Machine-learning estimates, not calculations

According to ML-r2SCAN+rVV10, F-43m NbRuSb(110) on Fm-3m KCl(100) has an ideal work of separation (W_sep) of 0.52 J/m².
At the ML-r2SCAN+rVV10 level, cubic LaPd3(100) on top of hexagonal PtSb(10-10) shows an ideal work of separation (W_sep) of 2.44 J/m².
At the ML-r2SCAN+rVV10 level, cubic TiPtSn(110) on top of orthorhombic LaCrO3(100) shows an ideal work of separation (W_sep) of 2.34 J/m².
According to ML-r2SCAN+rVV10, hexagonal NbSe2(0001) on top of tetragonal Nb5Ge3(110) has an ideal work of separation (W_sep) of 2.01 J/m².
At the ML-r2SCAN+rVV10 level, γ′-Cu3Al(100) on top of B27-TiB(001) shows an ideal work of separation (W_sep) of 3.51 J/m².
At the ML-r2SCAN+rVV10 level, monoclinic Ta2Se3(10-1) on top of cubic YPt3(110) shows an ideal work of separation (W_sep) of 1.83 J/m².
At the ML-r2SCAN+rVV10 level, Cmcm SrSn(010) on Fd-3m Ge(111) (remark: this method failed a lab check: work of separation) shows an ideal work of separation (W_sep) of 1.35 J/m².
At the ML-r2SCAN+rVV10 level, the Pd(111)/Sc-terminated ScB2(11−21) interface (remark: this method has passed no lab check, and failed one on pairs that react) shows a separation work of 3.53 J/m².
According to ML-r2SCAN+rVV10, cubic Nb3Sn(111) on top of tetragonal TaO2(100) has an ideal work of separation (W_sep) of 1.92 J/m².
According to ML-r2SCAN+rVV10, I4/mcm Cr5B3(101) on Pm-3m YMg(110) has an ideal work of separation (W_sep) of 3.76 J/m².
At the ML-r2SCAN+rVV10 level, P6422 TaSi2(10-11) on Pm-3m ScPt(111) shows an ideal work of separation (W_sep) of 3.42 J/m².
According to ML-r2SCAN+rVV10, cubic Rb2Se(111) on top of trigonal MgCl2(0001) has an ideal work of separation (W_sep) of 0.15 J/m².
At the ML-r2SCAN+rVV10 level, Pm-3m TbMg(100) on Fm-3m BaF2(111) (remark: this method failed a lab check: work of separation) shows an ideal work of separation (W_sep) of 0.95 J/m².
According to ML-r2SCAN+rVV10, I-42m V3S(110) on R-3c LaAlO3(10-14) (remark: this method failed a lab check: work of separation) has an ideal work of separation (W_sep) of 1.79 J/m².
At the ML-r2SCAN+rVV10 level, P-3m1 HfTe2(0001) on Pm-3n Mo3Ge(111) shows an ideal work of separation (W_sep) of 1.64 J/m².
At the ML-r2SCAN+rVV10 level, orthorhombic PbCl2(001) on top of hexagonal MgTe(10-10) shows an ideal work of separation (W_sep) of 0.71 J/m².
At the ML-r2SCAN+rVV10 level, Pnma GeS(001) on I-4 ZnGa2Se4(100) shows an ideal work of separation (W_sep) of 0.25 J/m².
At the ML-r2SCAN+rVV10 level, hexagonal MoTe2(0001) on top of 6H SiC(0001)B shows an ideal work of separation (W_sep) of 0.69 J/m².
At the ML-r2SCAN+rVV10 level, tetragonal TaMoN(001) on top of orthorhombic LaRh(010) shows an ideal work of separation (W_sep) of 1.41 J/m².
According to ML-r2SCAN+rVV10, tetragonal NbP(001) on top of hexagonal Zr3Al3C5(0001) has an ideal work of separation (W_sep) of 2.98 J/m².
According to ML-r2SCAN+rVV10, cubic ZrOS(100) on top of cubic GaAs(100) has an ideal work of separation (W_sep) of 2.17 J/m².
At the ML-r2SCAN+rVV10 level, orthorhombic HfSi(210) on top of SiO2(001) (P43212) (remark: this method failed a lab check: work of separation) shows an ideal work of separation (W_sep) of 2.29 J/m².
At the ML-r2SCAN+rVV10 level, P63/mmc Er(10-10) on Pm-3m BaMoO3(110) shows an ideal work of separation (W_sep) of 3.2 J/m².
At the ML-r2SCAN+rVV10 level, Pm-3m ScAl3(110) on P63/mmc MnBi(10-10) shows an ideal work of separation (W_sep) of 1.79 J/m².